A fitted model's guesses for known or invented materials (not simulated directly):

ML-r2SCAN gives Ni₃Rh₃Al₂ in R3m, rhombohedral an estimated E_gap of 0.00 eV.
ML-r2SCAN predicts that Mn₂NbGa in Fm-3m, cubic has an estimated E_gap of 0.00 eV.
ML-r2SCAN+rVV10 gives CsCaBr3 in Pnma an estimated E_gap of 5.28 eV.
ML-r2SCAN gives Sc₃Mg₂Hf₂ in Cmmm, orthorhombic an estimated E_gap of 0.00 eV.
ML-r2SCAN+rVV10 predicts that Co₃Sb₁₅TeAs₃Au₆S₆ in P3, trigonal has an estimated E_gap of 0.00 eV.
ML-r2SCAN predicts that BaAu₉Sb₂ in R-3m, rhombohedral has an estimated E_gap of 0.00 eV.
ML-r2SCAN predicts that MnPd9Sn2 in I-43m has an estimated E_gap of 0.00 eV.
ML-r2SCAN predicts that Ba2Ca6NiZn in Fm-3m has an estimated E_gap of 0.00 eV.
ML-r2SCAN gives Na₉Li₃Cl₈O₈ in Ibca, orthorhombic an estimated E_gap of 2.36 eV.
ML-r2SCAN+rVV10 gives GdYB₆H₂O₃ in I-4, tetragonal an estimated E_gap of 1.16 eV.
ML-r2SCAN gives Li₂SnS₃ in I4₁/amd, tetragonal an estimated E_gap of 1.49 eV.
ML-r2SCAN+rVV10 gives ScMg₃Ir₄BiSe₃ in P-43m, cubic an estimated E_gap of 0.00 eV.